formula; symmetry; theory; result
Pu2(SeO3)2(SeO4); C2/c; ML-r²SCAN; mean linear thermal expansion at 300 K 8.9 ppm/K
Hf2InFe2; Cmmm; ML-r2SCAN, quasi-harmonic to first order; mean linear thermal expansion at 300 K by r2SCAN 9.5 10⁻⁶/K
Ba2SrMn3O7; Pmmm; ML-r2SCAN, quasi-harmonic to first order; mean linear thermal expansion at 300 K by r2SCAN 12.6 10⁻⁶/K
BiBa2NaO; P4/mmm, no. 123; ML-r²SCAN; mean linear thermal expansion at 300 K 19.0 ppm/K